Compound	Functional	Result
amorphous silicon aluminum tantalum oxide (Si0.72Al0.22Ta0.06O1.92)	an ML model of a learned potential	density 2.58 g/cm³
film of Y on BAs(001)	ML-DFT (r2SCAN)	interface energy -2.08 J/m²